A fitted model's guesses for real and hypothetical materials:

When NaRuIO₆ (space group P312) is calculated with ML-r2SCAN meta-GGA, the estimated band gap is 0.4 eV.